Surrogate-model predictions

Within ML-estimated r²SCAN+rVV10, P-3m1 TiTe2(0001) on P-31c Ti3O(0001) is found to have a W_sep of 2.17 J/m2. I41/a BaAu2O4(112) on Fm-3m SrTe(100) was studied in ML-estimated r²SCAN+rVV10, where its W_sep equals 1.5 J/m2. Within ML-estimated r²SCAN+rVV10, a tetragonal ZrH2(101)/ilmenite-type CaSnO3(01-12) stack (remark: this method failed a lab check: work of separation) is found to have a W_sep of 1.71 J/m2. Within ML-estimated r²SCAN+rVV10, P6/mmm YCu5(10-10) on Pm-3m CoAl(100) is found to have a W_sep of 4.13 J/m2.